Take the ML-estimated highest phonon frequency of YH0.8832F1.0368 [Fm-3m] to be 908 cm⁻¹.

Take the ML-estimated Debye temperature of Lu0.69Sc0.31MnSi to be 380 K.

Take the ML-estimated band gap of Ag0.02K0.98PrTe2 (No. 166) to be 2.22 eV.

Take the ML-estimated thermal conductivity κ of Tl2Pd3O6 to be 4.44 W/(m K).

Take the ML-estimated lattice constant a of InCu(MgN)4 (P-43m) to be 4.172 Å.

Take the ML-estimated highest phonon frequency of Al3GaSn3Te3O18 to be 848 cm⁻¹.

Take the ML-estimated formation enthalpy of NaBrO2F2 (No. 63) to be -1.11 eV/atom.

Take the ML-estimated compression modulus of ScCr2 to be 104 GPa.

Take the ML-estimated band gap of AuGa0.54Mn0.46Se2 to be 1.00 eV.

Take the ML-estimated index of refraction of Pb0.5299Ba0.0221Cd0.273Sr0.175F2 to be 1.67.

Take the ML-estimated band gap of Zn0.97Cu0.03I2 to be 3.74 eV.

Take the ML-estimated band gap of CaAlBO3F2 to be 8.84 eV.